W4As2Se11 (P3) by ML-r²SCAN+rVV10 => incompressibility 36.7 GPa
PuSbO4 (Cm) by ML-DFT (r2SCAN) => incompressibility 124 GPa